Q: What does ML-r²SCAN give for amorphous germanium-tellurium-selenium (50 at.% Ge, 32 at.% Te and 18 at.% Se) (remark: a learned potential made the glass)?
A: The ε(0) is 28.2.